Machine-learning estimates for known or invented materials (not calculations):

Compound	Symmetry	Theory	Phonon-limited resistivity at 300 K [μΩ cm]
Sc5SiSnMo4Ru4	P1	ML-r2SCAN	86
HfSn8Ge3	#12	ML-PBEsol + spin-orbit coupling	35.6
DyCu2Si2	#139	ML-r2SCAN	9.5
Y6ZnB8Pd15RuRh2	#25	ML-r2SCAN	43.4
BaMn2InCu6Au5	#119	ML-r2SCAN	22.1
Ni3MoSn4	#6	ML-r2SCAN	32.7
Nd8Ta5N12	#139	ML-r2SCAN	47
Ba3In13Sn4Ir	Pmmn	ML-PBEsol + spin-orbit coupling	65
LiMg3Pb2	#224	ML-PBEsol	35.9
Fe3AlTe2	P63/mmc	ML-r2SCAN	60
ZnTa4S8	#194	ML-PBEsol	118
Ca2MgAu2	#220	ML-PBEsol + spin-orbit coupling	28.0
Re7Ge	#200	ML-r2SCAN	87
Li15Hf2Al4C	#220	ML-r2SCAN	57
TePd3S	#123	ML-r2SCAN	53
Hf10Mg12Sc5ZnGe2	#123	ML-PBEsol	55